Machine-learning estimates, not calculations

* β-Ga2O3, W on Ga's site next to interstitial Li: estimated HSE06 (remark: shallow levels aren't counted) transition level for +3/+2 relative to the VBM 2.05 eV
* ZnO (P63mc), interstitial S atoms, q = +4, wurtzite: ML-estimated r2SCAN long-range migration barrier 1.63 eV
* silicon, vacancy of Si next to interstitial Ni: surrogate HSE06 binding energy (Fermi level at the conduction band's bottom) 1.5 eV
* Rh (Fm-3m), S_Rh bound to a nearest-neighbour Rh vacancy, fcc: ML-r2SCAN migration barrier 1.18 eV